Estimates from a network trained on simulations (not first-principles results)

orthorhombic CaMgF4 (Cmme), missing fluorine atom by ML-r²SCAN with HSE06 band edges (remark: further charges may be stable) → donor level (1+/0) above Ev 7.64 eV